Learned estimates of DFT results for known or invented materials:

Within ML-r2SCAN+U, Ba₃V₂Fe₄Ni₆P₉O₄₂ (space group P2₁/m) is found to have a θ_D (from mean phonon frequency) of 882 K. Within ML-r²SCAN, a neutral V_{Ag} center in La₂Mg₃AgGe₄ (space group P4̄m2) (silver chemical potential at its upper limit) is found to have an unrelaxed defect formation energy of 0.79 eV.